Ce10S19 (space group P42/n) / ML-r2SCAN / ρλ 138 ×10⁻¹⁶ Ω m²
Nb4Co5Zn (space group P4/mmm) / ML-r2SCAN / ρλ 15.0 ×10⁻¹⁶ Ω m²
TmAu2Ge4 (space group Cmmm) / ML-r2SCAN / ρλ 17.9 ×10⁻¹⁶ Ω m²
AlMgCa3 (space group Pm-3m, #221) / ML-r2SCAN / ρλ 22.2 ×10⁻¹⁶ Ω m²
Au4AgMg (space group C2/m, #12) / ML-r2SCAN / ρλ 10.5 ×10⁻¹⁶ Ω m²
ordered Ba0.5Ca2.5Mg2Ag (space group P4/mbm, #127) / ML-r2SCAN / ρλ 20.8 ×10⁻¹⁶ Ω m²
V2CuBa (space group R3m, #160) / ML-r2SCAN / ρλ 23.4 ×10⁻¹⁶ Ω m²
BiPbZnSb (space group R3m, #160) / ML-r2SCAN+rVV10 / ρλ 71 ×10⁻¹⁶ Ω m²
Ga2Y5Ge2 (space group Cmce, #64) / ML-r2SCAN / ρλ 34.1 ×10⁻¹⁶ Ω m²
CsBeFe6Cu2C9 (space group P4mm) / ML-r2SCAN / ρλ 52.6 ×10⁻¹⁶ Ω m²
Ba9Sr3Co2Pt2 (space group P3m1) / ML-r2SCAN+rVV10 / ρλ 62.6 ×10⁻¹⁶ Ω m²
Pt4LaBaGe4 (space group I-43m, #217) / ML-r2SCAN / ρλ 18.7 ×10⁻¹⁶ Ω m²
CuAlTi3CaSi3 (space group P21, #4) / ML-r2SCAN / ρλ 31.2 ×10⁻¹⁶ Ω m²
ZnMoNbHf (space group F-43m, #216) / ML-r2SCAN / ρλ 11.1 ×10⁻¹⁶ Ω m²
NbPd9Mg2 (space group P4/mmm, #123) / ML-r2SCAN / ρλ 14.4 ×10⁻¹⁶ Ω m²
MoVS3 (space group P21/m, #11) / ML-r2SCAN / ρλ 69 ×10⁻¹⁶ Ω m²
WRh2Zn (space group Pmmm, #47) / ML-r2SCAN / ρλ 8.4 ×10⁻¹⁶ Ω m²
Ca5Sb2 (space group C2/c, #15) / ML-r2SCAN+rVV10 / ρλ 104 ×10⁻¹⁶ Ω m²
SnCu12In4Zn3La2 (space group C2/m, #12) / ML-r2SCAN / ρλ 17.9 ×10⁻¹⁶ Ω m²
Ti4SbS8 (space group P63/mmc) / ML-r2SCAN / ρλ 39.8 ×10⁻¹⁶ Ω m²
Ga2RuAuSc4 (space group R-3m, #166) / ML-r2SCAN / ρλ 14.6 ×10⁻¹⁶ Ω m²
Ba3Cu5Ag4PPd6 (space group P-43m, #215) / ML-r2SCAN / ρλ 38.7 ×10⁻¹⁶ Ω m²
Mo3Ge2 (space group P4/mbm, #127) / ML-r2SCAN / ρλ 13.8 ×10⁻¹⁶ Ω m²
Ce3Te4S2 (space group I4/mmm, #139) / ML-r2SCAN+rVV10 / ρλ 40.0 ×10⁻¹⁶ Ω m²